A fitted model's guesses for real and hypothetical materials:

(0 1 0)-oriented Ti$_7$S surface (No. 63) by ML-r2SCAN+rVV10 → vacuum work function 4.0 eV
AlNiTeO$_6$ (No. 7) by ML-DFT (r2SCAN) (remark: without LO-TO splitting) → highest optical phonon frequency at Γ 791 cm^-1